Machine-learning estimates, not calculations

Calculations on Fd-3m LuIr2(110) on R-3c LaAlO3(11-20) with ML-predicted r2SCAN+rVV10 (remark: this method failed a lab check: work of separation) yield a work of separation of 1.9 J/m².

Calculations on rubidium fluoride (100) (Fm3̄m) on top of barium stannate (110) (Pm3̄m) with ML-predicted r2SCAN+rVV10 yield a work of separation of 0.46 J/m².

With ML-predicted r2SCAN+rVV10, we obtain for P4/mmm FePt(001) on I41/a BaWO4(001) (remark: this method failed a lab check: work of separation) a work of separation of 1.17 J/m².

Calculations on trinickel silicide (100) (Pm3̄m) on top of pentatungsten trisilicide (100) (I4/mcm) with ML-predicted r2SCAN+rVV10 yield a work of separation of 4.16 J/m².

With ML-predicted r2SCAN+rVV10, we obtain for zinc diarsenide (100) (P2₁/c) on top of magnesium selenide (100) (Fm3̄m) a work of separation of 0.4 J/m².

Calculations on Zr₃AlN(021) (Cmcm) on top of copper(110) (Fm3̄m) with ML-predicted r2SCAN+rVV10 yield a work of separation of 3.56 J/m².

With ML-predicted r2SCAN+rVV10, we obtain for chromium aluminum carbide (0001) (P6₃/mmc) on top of potassium(111) (Im3̄m) a work of separation of 1.14 J/m².

With ML-predicted r2SCAN+rVV10, we obtain for Pnnm PtGe2(110) on R-3m TlBiTe2(01-12) (remark: this method failed a lab check: work of separation) a work of separation of 0.73 J/m².

With ML-predicted r2SCAN+rVV10, we obtain for tungsten carbide (101̄0) (P6̄m2) on top of indium arsenide (100) (F4̄3m) (remark: this method failed a lab check: work of separation) a work of separation of 2.17 J/m².

With ML-predicted r2SCAN+rVV10, we obtain for P6/mmm ZrB2(10-11) on Pm-3m ZrRu(100) a work of separation of 4.43 J/m².

Calculations on Pm-3m ThTe(100) on R-3m Bi2Te2Se(0001) with ML-predicted r2SCAN+rVV10 (remark: this method failed a lab check: work of separation) yield a work of separation of 2.77 J/m².

With ML-predicted r2SCAN+rVV10, we obtain for rhodium(111)/W-terminated tungsten carbide (0001) (remark: this method has passed no lab check, and failed one on pairs that react) a work of separation of 5.76 J/m².

Calculations on sodium(111) (Im3̄m) on top of V₃Ge(111) (Pm3̄n) with ML-predicted r2SCAN+rVV10 yield a work of separation of 1.23 J/m².

Calculations on titanium(0001) (P6₃/mmc) on top of sodium(100) (Im3̄m) with ML-predicted r2SCAN+rVV10 yield a work of separation of 1.18 J/m².

With ML-predicted r2SCAN+rVV10, we obtain for Cu₁₅Si₄(110) (I4̄3d) on top of calcium bromide (110) (Pnnm) (remark: this method failed a lab check: work of separation) a work of separation of 0.45 J/m².

With ML-predicted r2SCAN+rVV10, we obtain for titanium ditelluride (0001) (P3̄m1) on top of praseodymium niobate (221̄) (C2/c) (remark: this method failed a lab check: work of separation) a work of separation of 0.44 J/m².